ZrAl₅N₄ (space group I4̄) by ML-r²SCAN, quasi-harmonic to first order => αV/3 at 300 K (r2SCAN) 6 10⁻⁶/K
ordered Sr₀.₅Ca₀.₅TiN₂ (space group P4̄2m) by ML-r²SCAN => K0 123 GPa